Surrogate-model predictions for materials that may not exist.

Task: estimate the ML-r2SCAN+rVV10 result for W(110) on OsO2(110) (rutile structure) (remark: this method failed a lab check).
Answer: work of separation 3.90 J/m²

Task: estimate the ML-r2SCAN with HSE06 band edges result for a Vac_Be center in monoclinic Be₂PoTe (Cm) (at the chemical potential limit most favorable to the defect) (remark: further charges may be stable).
Answer: formation energy with Fermi level in mid gap 0.06 eV

Q: What does ML-HSE06 give for tetragonal AsF₆SbZr (P4₂nm)?
A: The estimated band gap is 2.81 eV.

Task: estimate the ML-r2SCAN+U and HSE06 result for monoclinic In₃Mo₆NbO₂₃V₄ (Cm).
Answer: electronic permittivity 6.04

Task: estimate the ML-r2SCAN result for a (312̄)-oriented surface of monoclinic La₂O₇Zr₂ (C2/m) (from the bulk band edges).
Answer: ionization energy 6.30 eV

Task: estimate the ML-r2SCAN+rVV10 result for the Zr₅Si₃(101̄0)/MgS(100) interface, lattice match 2 (remark: this method failed a lab check).
Answer: work of separation 1.45 J/m²

Q: What does ML-r2SCAN give for orthorhombic CoSc₂Si₄Zr₁₂ (C222₁)?
A: The formation energy is -0.48 eV per atom.

Q: What does ML-r2SCAN+rVV10 with HSE06 band edges give for a PtSb(101̄1) contact to ferroelectric orthorhombic HfO₂(110) (remark: this method failed a lab check)?
A: The electron barrier is 2.79 eV.

Q: What does ML-r2SCAN give for the (10-11) surface of B6C2F12 (R-3)?
A: The surface energy is 0.08 J/m².

Task: estimate the ML-r2SCAN result for trigonal AlCdGe₂Y (P3m1).
Answer: plasma frequency 2.01 eV

Task: estimate the ML-r2SCAN+rVV10 with HSE06 band edges result for an As_Se center in orthorhombic Se₂Si (Ibam) (remark: further charges may be stable).
Answer: transition level above valence band (+1/0) 0.41 eV

Q: What does ML-r2SCAN give for orthorhombic HfO₆Zr₂ (Pca2₁)?
A: The estimated band gap is 4.53 eV.

Q: What does ML-r2SCAN and HSE06 give for triclinic CuLaO₄ (P1̄)?
A: The electronic permittivity is 4.77.

Q: What does ML-r2SCAN+rVV10 give for the BaF₂(110)/AgInTe₂(110) interface (remark: this method failed a lab check)?
A: The work of separation is 0.44 J/m².

Task: estimate the ML-LDA result for a (101̄2)-oriented surface of hexagonal Cu₃Pt (P6̄m2).
Answer: surface energy 2.02 J/m²

Task: estimate the ML-HSE06 result for orthorhombic Be₂HgMg₂Se₅ (C222₁).
Answer: electronic permittivity 5.59

Task: estimate the ML-r2SCAN with HSE06 band edges result for a Vac_As center in orthorhombic Al₃As₄La (Pmn2₁) (remark: further charges may be stable).
Answer: transition level above valence band (+1/0) 1.04 eV

Task: estimate the ML-r2SCAN result for In24Yb7BiP32 (P-3m1).
Answer: electronic permittivity by r2SCAN 12.2

Q: What does ML-r2SCAN+rVV10 give for amorphous 47.5Ta₂O₅·22Y₂O₃·30.5ZrO₂ (remark: a learned potential made the glass)?
A: The density is 7.00 g/cm³.

Task: estimate the ML-r2SCAN+U result for a Vac_O⁰ center in triclinic Cs₂O₁₆Sn₅Zn₅ (P1) (O-rich conditions).
Answer: formation energy 3.57 eV

Q: What does ML-HSE06 give for a (101)-oriented surface of monoclinic Al₄CuInSe₈ (C2) (from the bulk band edges)?
A: The ionization energy is 6.21 eV.

Q: What does ML-r2SCAN give for orthorhombic ordered Al₀.₇₅Ga₀.₂₅Te (Pmmm)?
A: The plasma frequency is 4.12 eV.

Task: estimate the ML-r2SCAN with HSE06 band edges result for AlGaN₂(0001) covered by FeNi (remark: this method failed a lab check).
Answer: electron barrier 2.10 eV

Task: estimate the ML-r2SCAN result for a Vac_O⁰ center in triclinic C₂₂H₂₆CdN₈O₆ (P1̄) (O-rich conditions).
Answer: formation energy 2.54 eV